Note: every value here is a machine-learned estimate of the named method's result; none was calculated or measured. Some random noise has been added.

For the segregation energy (minimum dopant energy over interface sites minus its energy within the semiconductor) for the TaN (rock salt)/Si(111) interface with one S atom in an interstitial position (remark: an idealized interface), the estimated r2SCAN value is -1.61 eV.
With the estimated HSE06 functional, the pairwise binding energy for the nearest-neighbour configuration of the Zn_Y substitutional defect and one Pd atom in an interstitial position in bixbyite Y2O3 (remark: all defects neutral) works out to about 5.0 eV.
For Al on the Si sublattice immediately neighbouring Ta at an interstitial site in Si (Fd-3m) (remark: all defects neutral), we find the estimated HSE06 binding energy to be 2.0 eV.
Estimated r2SCAN puts the best-site segregation energy (interface minus semiconductor interior) for the Sc_i defect sitting between the TiAl2 film and the Si(001) surface (remark: an idealized interface) at -2.3 eV.
Estimated r2SCAN | the La4Rh3/Si(111) interface with the Ag interstitial (remark: an idealized interface) | solute segregation energy (energy with the dopant at its preferred interface site less that with it in the semiconductor) | -1.9 eV
Q: What is the estimated HSE06 binding energy (drop in energy from two distant neutral defects to one neutral pair) for the nearest-neighbour configuration of the W_Hf substitutional defect and an interstitial Al atom in HfZrO4? A: 3.28 eV.
The estimated HSE06 value of the pair binding energy (energy of the isolated neutral defects minus that of the neutral pair) for a single Sr atom replacing Al and the S_i defect on neighbouring sites in zinc-blende AlAs is 0.60 eV.
Estimated HSE06 predicts the pair binding strength (energy by which the neutral pair lies below its separate neutral constituents) for an interstitial S atom in the first coordination shell of Si on the O sublattice in monoclinic ZrO2 to be 3.5 eV.
With exchange and correlation described by estimated HSE06, the neutral-pair binding energy (positive when the pair is more stable than its separate neutral parts) for an interstitial Nb atom and Ti at an interstitial site side by side in wurtzite GaN is 1.7 eV.
We consider interstitial Fe at the buried interface of amorphous Ta0.8B0.2O2.3-covered Si3Ge(001) (remark: an idealized interface; a learned potential made the glass), for which the estimated r2SCAN best-site segregation energy is 0.2 eV.
Q: What is the estimated r2SCAN relaxed work of adhesion for the Ru(0001)/lithium niobate-type LiTaO3(10-10) interface with 2.1e14 H atoms per square centimetre (remark: not checked against measurements)? A: 0.70 J/m².
Turning to an extra vanadium atom between lattice sites held at a vacancy whose nearest neighbours include three B in Si (Fd-3m), the estimated HSE06 sequential binding energy (energy with which the preformed neutral cluster holds one further neutral interstitial) amounts to about 3.9 eV.
The estimated HSE06 number for the sequential binding energy (energy with which the preformed neutral cluster holds one further neutral interstitial) of an interstitial Co atom trapped by the vacancy-centred SV cluster in Ge is 3.1 eV.
The estimated r2SCAN data give the separation energy per unit area (after relaxation, impurity kept on the side that minimizes the energy) for the interface between Ir(111) and wurtzite-type GaN(10-10) containing Cl impurities at 1.2e15 cm⁻² (remark: not checked against measurements) as about 0.8 J/m2.
For the HfRh3/Si(111) heterointerface hosting interstitial Zr (remark: an idealized interface), the segregation energy (dopant energy at the best interface site minus that inside the semiconductor) at the estimated r2SCAN level of theory is -3.2 eV.
Note that the estimated HSE06 binding energy (neutral pair relative to its separate neutral parts, positive if bound) for θ-Al2O3 containing an interstitial C atom and Sb substituting for Al as nearest neighbours is 2.9 eV.
